Estimates, from a fitted model

Columns: ML-estimated enthalpy of formation from the elements [eV/atom]; ML-estimated volume per atom [Å^3]
Hf₂Os: -0.52, 18.97
MnHClO: -1.56, 14.04
Dy₂MnS₃: -1.93, 21.2
Zr₃SiIr₄: -0.98, 16.36
GeAg: 0.09, 18.53
La0.9Tb0.1CoO2.992: -2.59, 11.15
Cs₂Se: -1.32, 44.1
LuTe₃O₉: -1.74, 13.09
YTa₂: 0.01, 22.1
BaY₂S₄: -2.46, 25.4
K₂ScBr₅: -2.02, 33.2
Fe(HO)₃: -1.26, 8.04
Ti₀.₄Zr₁.₆Fe₃Si: -0.56, 14.25
Sr₅Hf₃F₂₂: -4.17, 13.61
CeSn: -0.82, 30.5
Gd2Ni: -0.26, 24.6
CeTi: -0.04, 25.4
SnMg: -0.20, 24.3
Dy₃FeB₂O₉: -3.20, 10.88
NaYAu₃Cl₁₃: -1.00, 27.6
Li₃MoN₃: -0.70, 11.55
NPO₄: -1.29, 13.50
NbMg0.83Cu1.17: -0.05, 15.86
Tl(AgTe)₂: -0.16, 27.3